ML-r²SCAN predicts that FrHgF3 (Pm-3m) has a static dielectric constant of 11.7.

ML-r²SCAN+rVV10 predicts that SeI2O6 (C2/c) has a shear modulus of 17.7 GPa.